# Neural-network predictions for real and hypothetical materials (not first-principles results)

compound, theory, valence band offset E_v(film) − E_v(substrate) [eV]
F-43m CuBr(110) on Ibam SiSe2(100), ML-r²SCAN+rVV10 with HSE06 band edges, 1.0
P63mc CdSe(11-20) on Fd-3m MgAl2O4(110), ML-r²SCAN+rVV10 with HSE06 band edges, 2.2